Estimated by a model fitted to DFT

At the ML-estimated HSE06 level, La on Zr's site next to Re on Zr's site in monoclinic ZrO2 (P21/c) shows an association energy for La_Zr(-1) + Re_Zr(+1) → La_Zr–Re_Zr(0) of 0.41 eV. At the estimated HSE06 level, Ag on Zn's site next to a vacancy of Zn in wurtzite ZnO shows a binding energy (attraction positive) for Ag_Zn(-1) + v_Zn(-2) → Ag_Zn–v_Zn(-3) of -0.77 eV.